Estimated by a model fitted to DFT

Task: estimate the surrogate r²SCAN+rVV10 result for WB (112) on a KO (111) substrate (remark: this method failed a lab check: work of separation).
Answer: work of separation 0.6 J/m2

Q: What does surrogate r²SCAN+rVV10 give for Cu3Al (100) on a PdCu3 (110) substrate?
A: The work of separation is 3.22 J/m2.

Q: What does surrogate r²SCAN+rVV10 give for CoSi2 (111) on a Nb2C (100) substrate?
A: The work of separation is 3.4 J/m2.

Task: estimate the surrogate r²SCAN+rVV10 result for Im-3m Cr(111) on Fm-3m SrO(100) (remark: this method failed a lab check: work of separation).
Answer: work of separation 1.75 J/m2

Q: What does surrogate r²SCAN+rVV10 give for P6/mmm VB2(10-12) on Pm-3m BaMoO3(100)?
A: The work of separation is 3.69 J/m2.

Q: What does surrogate r²SCAN+rVV10 give for Ta2GaC (0001) on a ThN (100) substrate?
A: The work of separation is 2.62 J/m2.

Q: What does surrogate r²SCAN+rVV10 give for tetragonal GeO2 (110) on a Ba2Bi2O5 (011) substrate?
A: The work of separation is 0.87 J/m2.

Task: estimate the surrogate r²SCAN+rVV10 result for AuZn (100) on a MgAg (100) substrate.
Answer: work of separation 2.64 J/m2

Task: estimate the surrogate r²SCAN+rVV10 result for ScAl3 (110) on a SrSnO3 (001) substrate (remark: this method failed a lab check: work of separation).
Answer: work of separation 2.9 J/m2

Task: estimate the surrogate r²SCAN+rVV10 result for Nb4AlC3 (0001) on a CuTe (001) substrate.
Answer: work of separation 2.01 J/m2

Task: estimate the surrogate r²SCAN+rVV10 result for the interface between Fe (110) and Ti-terminated Ti5Si3 (0001) (Mn5Si3 structure) (remark: this method has passed no lab check, and failed one on pairs that react).
Answer: work of separation 4.16 J/m2

Task: estimate the surrogate r²SCAN+rVV10 result for Nb3Se4 (10-10) on a SiO2 (110) (I-42d) substrate (remark: this method failed a lab check: work of separation).
Answer: work of separation 1.2 J/m2

Task: estimate the surrogate r²SCAN+rVV10 result for Rh (100) on a NbRu (110) substrate.
Answer: work of separation 6.2 J/m2

Task: estimate the surrogate r²SCAN+rVV10 result for I4/mcm TlInSe2(100) on I-42m Cu2HgGeS4(110).
Answer: work of separation 0.32 J/m2

Q: What does surrogate r²SCAN+rVV10 give for Al3Sc(111) on NbB(111) (CrB structure) (remark: this method has passed no lab check, and failed one on pairs that react)?
A: The work of separation is 3.3 J/m2.

Q: What does surrogate r²SCAN+rVV10 give for TiAl (101) on a Mg2PN3 (100) substrate (remark: this method failed a lab check: work of separation)?
A: The work of separation is 1.52 J/m2.

Q: What does surrogate r²SCAN+rVV10 give for BeS (111)B on a MoSe2 (0001) substrate?
A: The work of separation is 0.46 J/m2.

Q: What does surrogate r²SCAN+rVV10 give for PbSe (110) on a CuInTe2 (110) substrate?
A: The work of separation is 0.76 J/m2.

Task: estimate the surrogate r²SCAN+rVV10 result for cubic TaN (100) on a Mg3NF3 (100) substrate (remark: this method failed a lab check: work of separation).
Answer: work of separation 1.54 J/m2

Q: What does surrogate r²SCAN+rVV10 give for P-31m Li2ZrF6(10-10) on Fmmm Cs2P3(001)?
A: The work of separation is 0.21 J/m2.

Task: estimate the surrogate r²SCAN+rVV10 result for the interface between Ca (001) and SiO2 (101) (α-cristobalite structure) (remark: this method failed a lab check: a work of adhesion's change between two substrates).
Answer: work of separation 0.56 J/m2

Task: estimate the surrogate r²SCAN+rVV10 result for K2MgH4 (001) on a Cu2ZnSnSe4 (100) substrate.
Answer: work of separation 0.57 J/m2

Task: estimate the surrogate r²SCAN+rVV10 result for TmIn3 (110) on a LaSb (100) substrate.
Answer: work of separation 1.22 J/m2

Task: estimate the surrogate r²SCAN+rVV10 result for BeS (110) on an AlP (110) substrate.
Answer: work of separation 0.23 J/m2

Task: estimate the surrogate r²SCAN+rVV10 result for P213 RhSi(110) on F-43m LiZnN(110) (remark: this method failed a lab check: work of separation).
Answer: work of separation 2.65 J/m2

Q: What does surrogate r²SCAN+rVV10 give for Hf5Ge3 (10-10) on a cubic TaN (100) substrate?
A: The work of separation is 3.35 J/m2.

Task: estimate the surrogate r²SCAN+rVV10 result for monoclinic MoO2 (010) on a Fe3Al (100) substrate.
Answer: work of separation 2.89 J/m2

Task: estimate the surrogate r²SCAN+rVV10 result for HfN (100) on a Ni3Si (100) substrate.
Answer: work of separation 3.8 J/m2

Q: What does surrogate r²SCAN+rVV10 give for MnTe (10-10) on an Ag2BaSnS4 (010) substrate?
A: The work of separation is 0.82 J/m2.

Q: What does surrogate r²SCAN+rVV10 give for NiB (010) on a monoclinic Ga2O3 (100) substrate (remark: this method failed a lab check: work of separation)?
A: The work of separation is 1.26 J/m2.

Task: estimate the surrogate r²SCAN+rVV10 result for Ba2Bi2O5 (100) on a hexagonal ZnS (10-10) [4H polytype] substrate.
Answer: work of separation 0.58 J/m2

Q: What does surrogate r²SCAN+rVV10 give for NiAs (10-10) on a MgO (100) substrate (remark: this method failed a lab check: work of separation)?
A: The work of separation is 0.47 J/m2.